Machine-learning estimates for real and hypothetical materials (not first-principles results).

Na24Ge3Te6As7 (R-3) by ML-DD-RSH-CAM with spin-orbit coupling -> predicted band gap 1.3 eV
tetragonal Sn3Pt4CuSr2 (P-4m2, No. 115) by ML-DFT-HSE06 -> predicted band gap 0.0 eV
orthorhombic Pt3Ta2S8 (Pbam, No. 55) by ML-DFT-HSE06 -> predicted band gap 1.3 eV
monoclinic CdCu2SiO4 (P2/m, No. 10) by ML-HSE06+D3 -> predicted band gap 2.1 eV
tetragonal Pb3Be15Sr2O20 (P-42m, No. 111) by ML-DFT-HSE06 -> predicted band gap 3.7 eV
rhombohedral Al3ZnCu2NbCo (R3m, No. 160) by ML-DFT-HSE06 -> predicted band gap 0.0 eV
triclinic Cd3BeB4O10 (P1, No. 1) by ML-DFT-HSE06 -> predicted band gap 4.5 eV
hexagonal Ni2LaP2 (P63/mmc, No. 194) by ML-DFT-HSE06 -> predicted band gap 0.0 eV
Ni2As2O7 (Fd-3m) by ML-HSEsol -> predicted band gap 2.7 eV
tetragonal MgLiCsTe2 (I-4m2, No. 119) by ML-DFT-HSE06 -> predicted band gap 3.1 eV
orthorhombic Rb3Sb2Cl9 (Pnma, No. 62) by ML-DFT-HSE06 -> predicted band gap 3.5 eV
orthorhombic Ga4SbAs2N (Pmn21, No. 31) by ML-DFT-HSE06 -> predicted band gap 0.2 eV
triclinic Ga5Sc5Ca4O6 (P-1, No. 2) by ML-DFT-HSE06 -> predicted band gap 0.0 eV
LaInP2S6 (P21) by ML-DFT-HSE06 -> predicted band gap 2.6 eV
rhombohedral CuPbSe3 (R-3, No. 148) by ML-HSE06+D3 -> predicted band gap 0.0 eV
trigonal IrCrNa2S4 (P-3m1, No. 164) by ML-DFT-HSE06 -> predicted band gap 2.0 eV
triclinic C20H24Cl2O6 (P-1, No. 2) by ML-DFT-HSE06 -> predicted band gap 4.0 eV
cubic Cr4SiS8 (F-43m, No. 216) by an ML model of an optimally tuned hybrid with spin-orbit coupling -> predicted band gap 1.6 eV
rhombohedral ThSrO3 (R3c, No. 161) by ML-DFT-HSE06 -> predicted band gap 5.6 eV
orthorhombic Ba3BN3 (Pmma, No. 51) by ML-DFT-HSE06 -> predicted band gap 1.6 eV
Ba2Mg15As9F9 (I4/mcm) by ML-DFT-HSE06 -> predicted band gap 1.7 eV
tetragonal Ga2TeSe2 (I41md, No. 109) by ML-DD-RSH-CAM with spin-orbit coupling -> predicted band gap 2.9 eV
monoclinic MnZn3C4O12 (C2, No. 5) by ML-DFT-HSE06 -> predicted band gap 5.2 eV
tetragonal MnPd23Sr8O32 (I-4m2, No. 119) by ML-DFT-HSE06 -> predicted band gap 0.3 eV